Y4ZnGa3 [R-3m] | ML-r2SCAN | reflectance at a wavelength of 633 nm: 59 %